Estimates, from a fitted model

Each compound, then its ML-estimated a lattice parameter [Å]
LaFeO₄ (I4₁/amd) | 6.33
PTc (Pm3̄m) | 3.464
CsB3O2BrH2 (P-421m) | 9.53
Lu₁₂Fe₂.₆₇Sn₂.₃₃ (I4/mmm) | 9.56
ScBCO (R3̄m) | 3.292
PrAgGe (P6₃/mmc) | 4.554
Cu₇O₄ (P3m1) | 4.265
YPdNi₄ (P6/mmm) | 4.909
LaAgAl (P63/mmc) | 6.72
Gd₂Pd₂Si (P4/mbm) | 7.65
LuRu₄As₂ (P4₂/mnm) | 8.15
AlBi₂IO₄ (P4/mmm) | 3.954
La₂CaPb (Fm3̄m) | 5.561
K₄Rb₂Eu₂O₅ (P4₂/mnm) | 5.656
Ni₃TeAs₂Pb₃O₁₄ (P321) | 8.11
KY₀.₀₃Tm₀.₉₇Te₂ (R3̄m) | 4.475
Na₂Mn₃GaO₈ (Fd3̄m) | 9.50
Eu₂MgSb₂ (P4/mbm) | 8.48
Zr3S5 (P-62m) | 7.16
Rb₂Ni(SeS₄)₂ (R3̄m) | 9.68
In2BN (F-43m) | 4.381
K3AlH5 (P4/mbm) | 8.42
NbMnIrAl (F4̄3m) | 6.228
CeRu₂P₂ (P4/nmm) | 3.988
RbBaF3 (Pm-3m) | 4.868
Mn₂.₈Ga₀.₂₅Se₀.₇₅ (I4/mmm) | 4.740
Cu₃Sb₀.₃₇Ge₀.₆₃Se₄ (I4̄2m) | 6.118
Gd₀.₁₄Ce₀.₈₆Ni₃ (R3̄m) | 5.354
ZnAsNiF (P4/nmm) | 3.944
Ca₂ZrAs₂ (I4/mmm) | 5.091
NbCd (P4/nmm) | 3.011
ZnCrO4 (I-4) | 6.48